Surrogate-model predictions

We ran ML-r2SCAN+rVV10 on ZnF₂(101) (P4₂/mnm) on a Te₂SO₇(010) (Pmn2₁) substrate and found that its W_sep is 0.27 J m-2.

We ran ML-r2SCAN+rVV10 on AlAs(110) (F4̄3m) on a MgAl₂Se₄(0001) (R3̄m) substrate and found that its W_sep is 0.18 J m-2.

We ran ML-r2SCAN+rVV10 on I4/mmm Pa(101) on P63/mmc AgAlO2(11-20) (remark: this method failed a lab check: work of separation) and found that its W_sep is 3.6 J m-2.

We ran ML-r2SCAN+rVV10 on Zr₅Al₃C(0001) (P6₃/mcm) on a ThS₂(001) (Pnma) substrate (remark: this method failed a lab check: work of separation) and found that its W_sep is 2.19 J m-2.

When Pbca ZnAs(010) on P-4m2 CdZnTe2(100) [zincblende (110)] is calculated with ML-r2SCAN+rVV10, the W_sep is 0.53 J m-2.

When Ti₉Se₂(100) (Pbam) on a FeNi₃(110) (Pm3̄m) substrate is calculated with ML-r2SCAN+rVV10, the W_sep is 4.99 J m-2.

We ran ML-r2SCAN+rVV10 on LaMg₃(110) (Fm3̄m) on a CoSi₂(110) (Fm3̄m) substrate and found that its W_sep is 3.1 J m-2.

We ran ML-r2SCAN+rVV10 on LaRh₂(100) (Fd3̄m) on a TaAs(001) (I4₁md) substrate and found that its W_sep is 3.94 J m-2.

When P-3m1 ThCu2P2(10-11) on P63/mmc TlInS2(10-10) is calculated with ML-r2SCAN+rVV10, the W_sep is 0.89 J m-2.

We ran ML-r2SCAN+rVV10 on SiC₂N₄(100) (Pn3̄m) on a Sr₄As₂O(001) (I4/mmm) substrate and found that its W_sep is 0.69 J m-2.

We ran ML-r2SCAN+rVV10 on R-3c Al2O3(01-12) on Cmcm DyCl3(010) and found that its W_sep is 0.42 J m-2.

We ran ML-r2SCAN+rVV10 on LaRu₂(100) (Fd3̄m) on a Ti₂AlC(0001) (P6₃/mmc) substrate and found that its W_sep is 3.95 J m-2.

When KN₃(100) (I4/mcm) on a CdS(101̄0) (P6₃mc) substrate is calculated with ML-r2SCAN+rVV10, the W_sep is 0.34 J m-2.

When Li₂Te(110) (Fm3̄m) on an AlInP₂(112) (P4̄m2) [zincblende (110)] substrate is calculated with ML-r2SCAN+rVV10, the W_sep is 0.42 J m-2.

When Cu₂ZnSiS₄(110) (Pmn2₁) on an YPO₄(110) (I4₁/amd) substrate is calculated with ML-r2SCAN+rVV10, the W_sep is 0.67 J m-2.

We ran ML-r2SCAN+rVV10 on Pnma SnS(100) on F-43m AlP(111)A and found that its W_sep is 0.65 J m-2.

When Ac(111) (Fm3̄m) on an Au(111) (Fm3̄m) substrate is calculated with ML-r2SCAN+rVV10, the W_sep is 2.75 J m-2.

When Nb₃Sn(100) (Pm3̄n) on a ZrO₂(100) (Pca2₁) substrate is calculated with ML-r2SCAN+rVV10 (remark: this method failed a lab check: work of separation), the W_sep is 2.43 J m-2.

When Fm-3m Rh(111) on Fm-3m NdS(100) is calculated with ML-r2SCAN+rVV10, the W_sep is 2.8 J m-2.

When Be(0001) on Al-ended V2AlC(0001) (211 MAX structure) is calculated with ML-r2SCAN+rVV10 (remark: this method has passed no lab check, and failed one on pairs that react), the W_sep is 2.58 J m-2.

We ran ML-r2SCAN+rVV10 on CdSe(101̄0) (P6₃mc) on an Y₂GeO₅(101̄) (C2/c) substrate and found that its W_sep is 0.68 J m-2.

When P42/nmc Nb4O5(101) on I41/a SrWO4(101) is calculated with ML-r2SCAN+rVV10 (remark: this method failed a lab check: work of separation), the W_sep is 1.47 J m-2.

We ran ML-r2SCAN+rVV10 on AlGaAs₂(112) (P4̄m2) [zincblende (110)] on a NdRhO₃(001) (Pnma) substrate and found that its W_sep is 2.09 J m-2.

We ran ML-r2SCAN+rVV10 on NiCl₂(0001) (R3̄m) on a Ga₂O₃(100) (C2/m) substrate and found that its W_sep is 0.3 J m-2.